Machine-learning estimates, not calculations

ML-r2SCAN+rVV10 predicts that P63/mcm Hf5Al3N(10-10) on Cc Cu2SiSe3(010) (remark: this method failed a lab check: work of separation) has an interfacial work of separation of 2.12 J/m².